Surrogate-model predictions

When a complex of Ba at the Hf position and a Hf vacancy defect in monoclinic HfO2 is calculated with surrogate HSE06 (remark: shallow levels aren't counted), the (2-/4-) defect level below the bottom of the conduction band is 3.29 eV.
We ran ML-predicted HSE06 on a complex of Si at the O position and an O vacancy defect in cubic In2O3 and found that its Eb for (Si_O–Vac_O)²⁺ from Si_O⁰ + Vac_O²⁺ (> 0 is attractive) is 0.87 eV.
When a vacancy of Si next to interstitial F in alpha-quartz SiO2 [P3221] is calculated with ML-predicted HSE06, the Eb for (Vac_Si–F_i)⁻ from Vac_Si⁰ + F_i⁻ (> 0 is attractive) is 1.7 eV.
When Ba on Zr's site next to interstitial Cr in monoclinic ZrO2 [P21/c] is calculated with ML-estimated HSE06, the Eb for (Ba_Zr–Cr_i)²⁻ from Ba_Zr²⁻ + Cr_i⁰ (> 0 is attractive) is 0.39 eV.
When a complex of Ta at the Ti position and the N interstitial in anatase TiO2 [#141] is calculated with ML-predicted HSE06 (remark: shallow levels aren't counted), the (4+/3+) defect level above the top of the valence band is 1.53 eV.
When a complex of B at the Si position and Se at the C position in 4H-SiC is calculated with surrogate HSE06, the Eb for neutral pair from neutral constituents (> 0 is attractive) is 3.99 eV.
When interstitial Re (Re_i) diffusion in zinc-blende InP (+1 charge state) is calculated with surrogate r2SCAN, the migration barrier is 1.3 eV.
We ran ML-HSE06 on Sn on Al's site next to a vacancy of Al in α-Al2O3 [R-3c] and found that its Eb for (Sn_Al–Vac_Al)⁰ from Sn_Al⁺ + Vac_Al⁻ (> 0 is attractive) is 1.19 eV.